## rhombohedral Ca4Ag2AuTb intermetallic (#166)
ML-r²SCAN results
bulk modulus: 38 GPa

## hexagonal Zn3In intermetallic (#194)
ML-r²SCAN results
bulk modulus: 67 GPa

## Co2NiPt6 (Fmmm)
ML-r²SCAN results
bulk modulus: 242 GPa

## orthorhombic Ba2SnLa intermetallic (#38)
ML-r²SCAN results
bulk modulus: 22 GPa

## tetragonal VWSb4 (vanadium tungsten antimonide) (#123)
ML-r²SCAN results
bulk modulus: 96 GPa

## orthorhombic Ti3MoZn2 intermetallic (#65)
ML-r²SCAN results
bulk modulus: 135 GPa

## cubic YTi6O8 (yttrium titanium oxide) (#225)
ML-r²SCAN results
bulk modulus: 190 GPa

## tetragonal Sr3Cd intermetallic (#123)
ML-r²SCAN results
bulk modulus: 16 GPa